Estimated by a model fitted to DFT

According to ML-predicted HSE06, the Be_Hf-P_O pair in m-HfO2 (remark: shallow levels aren't counted) has a transition level above valence band (-1/-3) of 3.36 eV.